| Crystal | Space group | Functional | Result |
|---|---|---|---|
| Ni2B on Cd2SeTe(001) | - | ML-r2SCAN meta-GGA | interface energy E_int 1.4 J/m² |
| Pb3TlY2 | Amm2, No. 38 | ML-r2SCAN meta-GGA | compression modulus 56 GPa |